Estimates for ideal, clean interfaces

ML-estimated r2SCAN+rVV10 gives Cmcm NbB(001) on Fm-3m Co(111) a work of interfacial separation of 4.18 J/m^2.
ML-estimated r2SCAN+rVV10 gives SrBiO3(010) on top of Te2SO7(010) a work of interfacial separation of 0.4 J/m^2.
ML-estimated r2SCAN+rVV10 gives NiB(111) on top of BiNbO4(110) (remark: this method failed a lab check: work of separation) a work of interfacial separation of 1.25 J/m^2.
ML-estimated r2SCAN+rVV10 predicts that Ba3SnO(100) on top of Ta(110) has a work of interfacial separation of 1.9 J/m^2.
ML-estimated r2SCAN+rVV10 predicts that Li2Se(110) on top of AlAs(110) has a work of interfacial separation of 1.31 J/m^2.
ML-estimated r2SCAN+rVV10 gives Fm-3m Rb2O(111) on Pnma SrZrO3(010) a work of interfacial separation of 1.35 J/m^2.
ML-estimated r2SCAN+rVV10 predicts that In(101) on IrO2(100) (rutile structure) (remark: this method has passed no lab check, and failed one on pairs that react) has a work of separation (WoS) of 2.46 J/m^2.
ML-estimated r2SCAN+rVV10 predicts that the interface between Ba(110) and rock salt-type NaCl(001) (remark: this method failed a lab check: a work of adhesion's change between two substrates) has a work of separation (WoS) of 0.27 J/m^2.
ML-estimated r2SCAN+rVV10 predicts that Bi(01-12) on top of CuInTe2(110) (remark: this method failed a lab check: work of separation) has a work of interfacial separation of 0.35 J/m^2.
ML-estimated r2SCAN+rVV10 gives MoP2(010) on top of Na2PtO2(011) (remark: this method failed a lab check: work of separation) a work of interfacial separation of 0.7 J/m^2.
ML-estimated r2SCAN+rVV10 predicts that ZrH2(112) on top of TiSi(210) has a work of interfacial separation of 2.4 J/m^2.
ML-estimated r2SCAN+rVV10 predicts that Ru(10-10) on top of TaNi2(001) has a work of interfacial separation of 5.1 J/m^2.
ML-estimated r2SCAN+rVV10 gives NiAs(10-10) on top of In4Sn3O12(001) (remark: this method failed a lab check: work of separation) a work of interfacial separation of 0.9 J/m^2.
ML-estimated r2SCAN+rVV10 predicts that R32 Ni3Se2(10-11) on Pnma GeS(100) (remark: this method failed a lab check: work of separation) has a work of interfacial separation of 0.5 J/m^2.
ML-estimated r2SCAN+rVV10 gives the interface between CuPd(110) and rhenium diboride-type ReB2(10−10) (remark: this method has passed no lab check, and failed one on pairs that react) a work of separation (WoS) of 4.27 J/m^2.
ML-estimated r2SCAN+rVV10 gives Sm2O2Te(101) on top of trigonal La2O3(0001) a work of interfacial separation of 1.03 J/m^2.